Machine-learning estimates for known or invented materials (not simulated directly).

Q: What does ML-HSE06 give for triclinic Zn₂Be₄SeS₅ in P1, No. 1?
A: The estimated band gap is 4.20 eV.

Q: What does ML-HSE06 give for Ca2SiO4 in Imma?
A: The estimated band gap is 5.49 eV.

Q: What does ML-GW (G0W0 from HSE06) give for triclinic BaCu(CO₃)₂ in P1̄, No. 2?
A: The estimated band gap is 4.97 eV.

Q: What does ML-HSE06 give for monoclinic Zn₃Te₂S in Cc, No. 9?
A: The estimated band gap is 2.34 eV.

Q: What does ML-HSE06 give for monoclinic CoZr₃S₆ in P2/m, No. 10?
A: The estimated band gap is 0.00 eV.

Task: estimate the ML-HSE06 result for trigonal SrZn₂As₂ in P3̄m1, No. 164.
Answer: estimated band gap 1.11 eV

Task: estimate the ML-DD-RSH-CAM result for orthorhombic Ca₇SiN₆ in C222, No. 21.
Answer: estimated band gap 2.81 eV

Task: estimate the ML-HSE06 result for Nd3SbO4Cl4 in Pmm2 (remark: 4f levels left out).
Answer: estimated band gap 4.61 eV

Q: What does ML-HSE06 give for tetragonal Ba₄Sc₂Zr₂O₁₁ in P4/mmm, No. 123?
A: The estimated band gap is 3.67 eV.

Q: What does ML-HSE06 give for monoclinic Mn₂VS₄ in P2₁/m, No. 11?
A: The estimated band gap is 0.56 eV.

Task: estimate the ML-HSE06 result for Ag2TeS3 in Cc.
Answer: estimated band gap 2.17 eV

Task: estimate the ML-DD-r²SCANH result for TlNF in P21/c.
Answer: estimated band gap 5.46 eV

Task: estimate the ML-HSE06 result for orthorhombic MgGa₂Sb₄I₈ in Pbam, No. 55.
Answer: estimated band gap 1.45 eV

Q: What does ML-HSE06 give for orthorhombic Ra₄P₂S in Pnma, No. 62?
A: The estimated band gap is 1.48 eV.

Q: What does ML-HSE06 give for orthorhombic AlGeAsO₆ in Pmn2₁, No. 31?
A: The estimated band gap is 3.82 eV.

Q: What does ML-DD-RSH-CAM with spin-orbit coupling give for tetragonal NiIn₂Te₄ in I4̄, No. 82?
A: The estimated band gap is 1.21 eV.